# Properties predicted by machine learning for known or invented materials (not simulated directly)

| Crystal | Symmetry | System | Method | Remark | Acceptor ionization energy (0/-1) [eV] |
|---|---|---|---|---|---|
| monoclinic Ba2MgSi2O7 | - | nitrogen-on-oxygen substitution | ML-DD-RSH-CAM | further charges may be stable | 4.0 |
| potassium copper manganese sulfide KCuMnS2 | I-4m2 | silver-on-copper substitution | ML-HSE06 | further charges may be stable | 2.7 |
| Li6Ho(BO3)3 | P2_1/c | carbon-on-boron substitution | ML-HSE06 | further charges may be stable; 4f levels left out | 4.5 |
| Zr2TeS6 | C2/m | S vacancy | ML-DD-RSH-CAM | further charges may be stable | 1.4 |